Machine-learning estimates, not calculations

| crystal | method | remark | result |
|---|---|---|---|
| Ca2Pt3O8(0001) (R-3m)/SnS2(0001) (P-3m1) interface | ML-predicted r²SCAN+rVV10 | - | work per unit area to separate the interface into two free surfaces 0.47 J/m² |
| Pnna BiNbO4(010) on Pnma LaRhO3(110) | ML-predicted r²SCAN+rVV10 | - | work per unit area to separate the interface into two free surfaces 1.34 J/m² |
| BeO(10−10) covered by TiN(001) | ML-predicted r²SCAN+rVV10 | this method failed a lab check: a work of adhesion's change between two substrates | reversible work per unit area to separate the interface into two free surfaces 0.74 J/m² |
| Fm-3m PaN(100) on F-43m GaP(100) | ML-predicted r²SCAN+rVV10 | this method failed a lab check: work of separation | work per unit area to separate the interface into two free surfaces 1.94 J/m² |
| ZrS(001) (P4/nmm)/SrPd2(110) (Fd-3m) interface | ML-predicted r²SCAN+rVV10 | - | work per unit area to separate the interface into two free surfaces 1.5 J/m² |
| PrH2(110) (Fm-3m)/AgGaTe2(101) (I-42d) interface | ML-predicted r²SCAN+rVV10 | this method failed a lab check: work of separation | work per unit area to separate the interface into two free surfaces 1.3 J/m² |
| FePt(001) (P4/mmm)/Ir(100) (Fm-3m) interface | ML-predicted r²SCAN+rVV10 | - | work per unit area to separate the interface into two free surfaces 7.35 J/m² |
| RuGa2(010) (Fddd)/RbSmO2(10-11) (R-3m) interface | ML-predicted r²SCAN+rVV10 | - | work per unit area to separate the interface into two free surfaces 0.8 J/m² |